| crystal | theory | remark | dens. [g/cm3] |
|---|---|---|---|
| amorphous Hf44Ti43Al13 oxide | ML-r2SCAN+rVV10 | a learned potential made the glass | 6.50 |
| a-(La2O3)0.409(TiO2)0.485(Nb2O5)0.106 | ML-r2SCAN+rVV10 | a learned potential made the glass | 5.45 |
| amorphous Ta85Nb15 oxide | ML-r2SCAN+rVV10 | a learned potential made the glass | 6.95 |
| amorphous Al53La27H20 oxynitride with 50% N | ML-r2SCAN+rVV10 | a learned potential made the glass | 4.43 |
| a-(ZnO)0.54(WO3)0.21(GeO2)0.18(SiO2)0.07 | ML-r2SCAN+rVV10 | a learned potential made the glass | 5.42 |
| amorphous Al39Hf23Zr23Si15 oxynitride with 37% N | ML-r2SCAN+rVV10 | a learned potential made the glass | 5.50 |
| a-Mg13Te29Se58 | ML-r2SCAN+rVV10 | a learned potential made the glass | 4.74 |
| a-(Ta2O5)0.62(Nb2O5)0.22(Al2O3)0.16 | ML-r2SCAN+rVV10 | a learned potential made the glass | 6.22 |
| amorphous Ge25Sb3Te64S8 | ML-r2SCAN+rVV10 | a learned potential made the glass | 5.22 |
| a-(Ga2O3)0.65(Lu2O3)0.18(Ta2O5)0.17 | ML-r2SCAN+rVV10 | a learned potential made the glass | 6.59 |
| a-Zr21As49Te18S12 | ML-r2SCAN+rVV10 | a learned potential made the glass | 5.09 |
| a-Ge29Si32S39 | ML-r2SCAN+rVV10 | a learned potential made the glass | 2.96 |
| amorphous Si83N17 oxide | ML-r2SCAN+rVV10 | a learned potential made the glass | 2.40 |
| Ni47Cu34Hf19 metallic glass | ML-r²SCAN | a learned potential made the glass | 10.79 |
| amorphous Si32B29Ti20Al19 oxide | ML-r2SCAN+rVV10 | a learned potential made the glass | 2.50 |
| a-Ge19Si32Te21Se28 | ML-r2SCAN+rVV10 | a learned potential made the glass | 4.09 |